# Approximate values from a learned model

Task: estimate the ML model of the study of a defect (r2SCAN+rVV10, against HSE06's band edges) result for Br_Se in C₆H₄B₂N₂SeCl₆ (C2/c) (remark: further charges may be stable).
Answer: ΔHf of the defect at EF = E_VBM + Eg/2 in its most favorable growth limit 1.82 eV